Machine-learning estimates, not calculations

{"formula": "Rh2P (111) [Fm-3m]/IrGe4 (0001) [P3_121]", "xc": "estimated r2SCAN+rVV10", "work of separation per unit area [J m-2]": 2.68}
{"formula": "CoAl (110) on Ta2C (0001) (anti-CdI2 type)", "xc": "estimated r2SCAN+rVV10", "remark": "this method has passed no lab check, and failed one on pairs that react", "interface separation energy [J m-2]": 5.08}
{"formula": "Hf (10-10) [P6_3/mmc]/Tl (10-10) [P6_3/mmc]", "xc": "estimated r2SCAN+rVV10", "work of separation per unit area [J m-2]": 2.06}
{"formula": "Se (10-10) [P3_121]/P (010) [Cmce]", "xc": "estimated r2SCAN+rVV10", "work of separation per unit area [J m-2]": 0.27}